| Compound | Symmetry | Case | Functional | Remark | Result |
|---|---|---|---|---|---|
| calcium pentafluoroaluminate (CaAlF5) | C2/c, No. 15 | aluminum-site titanium | ML-r2SCAN with HSE06 band edges | further charges may be stable | (0/-) thermodynamic transition level above the valence band edge 8.10 eV |
| C8H16N2O6(11-1) | P2_1/c, No. 14 | from the bulk band edges | ML-DFT-HSE06 | - | ionization energy 6.98 eV |
| In0.6875Al0.25Ga0.0625As/In0.6875Ga0.3125As on InP(001) | - | - | ML-HSE06 with spin–orbit coupling | this method failed a lab check | hole barrier from In0.6875Al0.25Ga0.0625As into In0.6875Ga0.3125As -0.13 eV |
| Ta5Ti2Ni11Te3 | P31m | (10-10) surface | an ML model of the study of adsorption in HSE06+D4 (starting from r2SCAN's structures) | - | O* adsorption energy ΔE_ads (hybrid DFT, HSE06+D4) -1.81 eV |
| amorphous Ba64Nb19La17 oxide | - | - | ML-r2SCAN+rVV10 | a learned potential made the glass | energy of formation from the elements -3.15 eV atom⁻¹ |
| Ti4NiIn7Al4 | C2, No. 5 | - | ML-DFT-r2SCAN | - | ΔHf -0.26 eV atom⁻¹ |
| RuAl3Ge2 | Pbcn, No. 60 | - | ML-DFT-r2SCAN | - | estimated band-gap energy 0.00 eV |
| C7H9LiO9S | P-1, No. 2 | - | ML-r2SCAN+rVV10 | without LO-TO splitting | highest-frequency Γ mode without LO–TO splitting 3506 cm-1 |
| Be3Co4Cu3Hg9 | I-4m2, No. 119 | - | ML-DFT-r2SCAN | - | unscreened plasma frequency 3.76 eV |
| HfSn2S4 | Pbam | (211) surface, from the bulk band edges | ML-DFT-HSE06 | - | ionization energy 5.48 eV |
| Y3GaO6(103) | Pnnm, No. 58 | - | ML-DFT-r2SCAN | - | ionization energy 5.78 eV |
| Tc3Pt in contact with ZrO2 | - | - | ML-DFT-r2SCAN | a learned potential made the glass | work per unit area to separate the interface without relaxation 2.48 J m⁻² |